CoCr6O16 (cobalt chromium oxide) [P2/m] | ML-r2SCAN+U | hole DOS effective mass 8.2 m0
Sr2MnTiO6 (strontium manganese titanium oxide) [Fm-3m] | ML-r2SCAN+U | hole DOS effective mass 5.5 m0
K5Te2Cl [Fmm2] | ML-r2SCAN+rVV10 | hole DOS effective mass 4.9 m0
C9H13AgBr2N4S [P-1] | ML-r2SCAN+rVV10 | hole DOS effective mass 7.7 m0